Estimated by a model fitted to DFT

ML-HSE06 gives the H_i–As_O pair in baddeleyite-type hafnium(IV) oxide a binding energy (As_O^••••••• + H_i^• → (As_O-H_i)^••••••••, positive = bound) of -1.31 eV.

estimated HSE06 gives the Al_i–Ca_Al pair in wurtzite aluminium nitride (No. 186) a binding energy (neutral pair from neutral constituents, positive = bound) of 5.21 eV.

estimated HSE06 predicts that the Na_i–Zn_Hf pair in monoclinic hafnium zirconate (No. 7) (ordered alloy) has a binding energy (Zn_Hf^× + Na_i^• → (Zn_Hf-Na_i)^•, positive = bound) of 0.75 eV.

estimated HSE06 predicts that Ca on La's site next to Y on La's site in hexagonal La2O3 (P-3m1) has a binding energy (Ca_La^× + Y_La^× → (Ca_La-Y_La)^×, positive = bound) of 0.17 eV.

ML-HSE06 predicts that the Mn_i–Si_In pair in zinc blende indium monophosphide has a binding energy (Si_In^• + Mn_i^× → (Si_In-Mn_i)^•, positive = bound) of 0.14 eV.

estimated HSE06 gives the Vac_Zr–Mo_Zr pair in monoclinic zirconium(IV) oxide (No. 14) a binding energy (Mo_Zr^•• + Vac_Zr′′′′ → (Mo_Zr-Vac_Zr)′′, positive = bound) of 2.22 eV.

ML-predicted HSE06 predicts that the Li_Zr–Be_Si pair in zircon (ZrSiO4) has a binding energy (p-type limit, E_F = E_v, positive = bound) of 0.78 eV.

ML-estimated HSE06 predicts that the Lu_Mo–As_S pair in 2H-moly disulfide (No. 194) has a binding energy (As_S^× + Lu_Mo′ → (As_S-Lu_Mo)′, positive = bound) of -0.07 eV.

estimated HSE06 predicts that an interstitial vanadium atom next to a C vacancy defect in 4H-carborundum has a binding energy (Vac_C^•• + vanadium_i^• → (Vac_C-vanadium_i)^•••, positive = bound) of 1.32 eV.

surrogate HSE06 predicts that the Be_Mg–As_Mg pair in periclase (magnesium monoxide) has a binding energy (As_Mg^•• + Be_Mg^× → (As_Mg-Be_Mg)^••, positive = bound) of 0.66 eV.

estimated HSE06 predicts that the Ca_In–Be_In pair in c-diindium trioxide has a binding energy (Be_In^• + Ca_In^• → (Be_In-Ca_In)^••, positive = bound) of 1.06 eV.

surrogate HSE06 gives Ti on Si's site next to a vacancy of N in Si2N2O (Cmc21) a binding energy (p-type limit, E_F = E_v, positive = bound) of 0.53 eV.

ML-HSE06 predicts that the Vac_Ge–Sn_Ge pair in zinc blende SiGe (ordered alloy) has a binding energy (neutral pair from neutral constituents, positive = bound) of 0.46 eV.

ML-HSE06 predicts that the Ti_La–Sr_La pair in rhombohedral lanthanum aluminium oxide (No. 167) has a binding energy (p-type limit, E_F = E_v, positive = bound) of 0.16 eV.

estimated HSE06 predicts that the Ti_W–C_S pair in tungstenite (tungsten(IV) sulfide) (No. 194) has a binding energy (C_S′ + Ti_W′ → (C_S-Ti_W)′′, positive = bound) of -0.17 eV.

ML-predicted HSE06 predicts that Na on Ga's site next to Ti on Ga's site in beta-Ga2O3 (C2/m) has a binding energy (neutral pair from neutral constituents, positive = bound) of 3.21 eV.

estimated HSE06 gives the Ga_As–Al_Ga pair in cubic gallium monoarsenide a binding energy (neutral pair from neutral constituents, positive = bound) of 0.23 eV.

estimated HSE06 predicts that F on O's site next to interstitial Fe in α-Al2O3 (R-3c) has a binding energy (F_O^• + Fe_i^• → (F_O-Fe_i)^••, positive = bound) of -0.33 eV.

ML-predicted HSE06 gives the Si_i–Li_i pair in c-elemental silicon a binding energy (Li_i^• + Si_i′ + e⁻ → (Li_i-Si_i)′, positive = bound) of 1.42 eV.

ML-estimated HSE06 gives Sb on Ga's site next to Si on N's site in wurtzite GaN (P63mc) a binding energy (n-type limit, E_F = E_c, positive = bound) of 1.54 eV.

surrogate HSE06 gives the N_i–Be_B pair in c-boron monoarsenide a binding energy (Be_B′ + N_i′ → (Be_B-N_i)′′, positive = bound) of -0.35 eV.

ML-estimated HSE06 gives the Sb_Zn–In_Zn pair in wurtzite zinc monoxide a binding energy (In_Zn^• + Sb_Zn^••• → (In_Zn-Sb_Zn)^••••, positive = bound) of -1.34 eV.

estimated HSE06 predicts that the Sn_Si–P_O pair in alpha-quartz silicon(IV) oxide has a binding energy (P_O^•• + Sn_Si^× → (P_O-Sn_Si)^••, positive = bound) of 2.04 eV.

ML-HSE06 gives the Zn_W–Mo_W pair in 2H-tungsten(IV) selenide (No. 194) a binding energy (neutral pair from neutral constituents, positive = bound) of 0.04 eV.